Machine-learning estimates, not calculations

According to ML-predicted HSE06, the V_Hf-V_Hf complex in monoclinic HfO2 has an association energy for v_Hf(-2) + v_Hf(-2) → v_Hf–v_Hf(-4) of 1.39 eV. According to estimated HSE06, the 1NN complex of Sb occupying one Zr site with one W atom in place of a host Si atom in zircon, ZrSiO4 has a binding energy (attraction positive) for Sb_Zr(+1) + W_Si(+2) → Sb_Zr–W_Si(+3) of -0.56 eV. At the surrogate HSE06 level, C on O's site next to Ta on La's site in A-type La2O3 (remark: shallow levels aren't counted) shows a transition level below conduction band (+1/0) of 2.26 eV. At the surrogate HSE06 level, S in place of one C atom next to a Mn atom at an interstitial site in 4H-SiC (remark: shallow levels aren't counted) shows a (+4/+3) level measured from the valence band maximum of 0.03 eV. According to surrogate HSE06, the C-on-N substitution paired with substitutional Y on the B site at nearest-neighbour distance in cubic BN has an energy gain upon C_N(-1) + Y_B(0) → C_N–Y_B(-1) of -0.46 eV. According to surrogate r2SCAN, migration of interstitial boron in Y3Al5O12 in Ia-3d (garnet, charge +1) has a long-range migration barrier of 1.27 eV. According to ML-predicted HSE06, the N_C-Si_C complex in diamond has a binding energy (Fermi level at the conduction band's bottom) of 1.3 eV. At the estimated HSE06 level, the Ag_Si-Mg_Si complex in α-quartz SiO2 (remark: shallow levels aren't counted) shows a transition level above valence band (-4/-5) of 5.42 eV. According to ML-estimated HSE06, P on O's site next to Ti on Mg's site in MgO in Fm-3m (remark: shallow levels aren't counted) has a ε(0/-1) − E_V of 5.72 eV. At the estimated HSE06 level, Ag at a B site next to an extra, interstitial Co atom in cubic BAs in F-43m shows a neutral complex dissociation energy of 1.9 eV. According to ML-predicted HSE06, scandium on the gallium site beside substitutional arsenic on the oxygen sublattice in β-Ga2O3 (remark: shallow levels aren't counted) has a transition level for +3/+1 relative to the VBM of 1.76 eV. According to ML-predicted HSE06, the Ba_Al-Y_Al pair in wurtzite AlN in P63mc has a binding energy associated with Ba_Al(0) + Y_Al(0) → Ba_Al–Y_Al(0) of 0.15 eV. At the estimated HSE06 level, Na on Zr's site next to interstitial Na in m-ZrO2 shows a binding energy in the neutral charge state of 5.66 eV. According to ML-estimated HSE06, a nearest-neighbor pair of rhenium in place of one indium atom and substitutional barium on the indium sublattice in ZB InP has a binding energy (positive if they attract) (between neutral defects) of 1.3 eV. According to ML-HSE06, a nearest-neighbor pair of an extra, interstitial H atom and substitutional Nb on the Al sublattice in rhombohedral LaAlO3 has a pair binding energy (Nb_Al(+2) + H_i(+1) → Nb_Al–H_i(+3)) of -0.15 eV. At the surrogate HSE06 level, a complex of a vacancy on the O site and interstitial Cu in α-Al2O3 (remark: shallow levels aren't counted) shows a ε(+1/0) referenced to the valence band edge of 6.73 eV.